A fitted model's guesses for possibly hypothetical materials:

N3Sr2Ta [No. 15], zirconium at the tantalum position (Zr_Ta), in the growth that favours it most
functional: ML-r2SCAN with HSE06 band edges
remark: further charges may be stable
formation energy (charge -1, Fermi level at VBM): 2.16 eV

La4O12Si3 [No. 220], silicon antisite on the lanthanum site (Si_La), in the growth that favours it most
functional: ML-r2SCAN with HSE06 band edges
remark: further charges may be stable
formation energy (charge -1, Fermi level at VBM): 7.97 eV

AlAs [No. 186], magnesium at the aluminum position (Mg_Al), in the growth that favours it most
functional: ML-r2SCAN with HSE06 band edges
remark: further charges may be stable
formation energy (charge -1, Fermi level at VBM): 1.36 eV

BaCdTe2 [No. 62], vacant tellurium site (Va_Te), in the growth that favours it most
functional: ML-r2SCAN+rVV10 with HSE06 band edges
remark: further charges may be stable
formation energy (charge -1, Fermi level at VBM): 2.92 eV

InSiTe3 [No. 12], fluorine at the tellurium position (F_Te), in the growth that favours it most
functional: ML-r2SCAN+rVV10 with HSE06 band edges
remark: further charges may be stable
formation energy (charge -1, Fermi level at VBM): 2.23 eV

Cd4MgTe5 [No. 119], lithium at the magnesium position (Li_Mg), in the growth that favours it most
functional: ML-r2SCAN+rVV10 with HSE06 band edges
remark: further charges may be stable
formation energy (charge -1, Fermi level at VBM): 1.10 eV

BaLa2S5Zn [No. 140], hydrogen at an interstitial site (H_i), in the growth that favours it most
functional: ML-r2SCAN with HSE06 band edges
remark: further charges may be stable
formation energy (charge -1, Fermi level at VBM): 3.81 eV

Ge2K6O7 [No. 14], nitrogen at the oxygen position (N_O), in the growth that favours it most
functional: ML-r2SCAN with HSE06 band edges
remark: further charges may be stable
formation energy (charge -1, Fermi level at VBM): 4.72 eV

Se7Zr3 [No. 12], hydrogen at an interstitial site (H_i), in the growth that favours it most
functional: ML-r2SCAN with HSE06 band edges
remark: further charges may be stable
formation energy (charge -1, Fermi level at VBM): 2.36 eV

LaO9Sb3 [No. 63], nitrogen at the oxygen position (N_O), in the growth that favours it most
functional: ML-r2SCAN with HSE06 band edges
remark: further charges may be stable
formation energy (charge -1, Fermi level at VBM): 6.32 eV

Sr3Sn2S7 [Pbam], Sr vacancy, in the growth that favours it most
functional: ML-r2SCAN with HSE06 band edges
remark: further charges may be stable
formation energy (charge -1, Fermi level at VBM): 2.56 eV

GaPSiSr2 [No. 11], hydrogen at an interstitial site (H_i), in the growth that favours it most
functional: ML-r2SCAN+rVV10 with HSE06 band edges
remark: further charges may be stable
formation energy (charge -1, Fermi level at VBM): 1.26 eV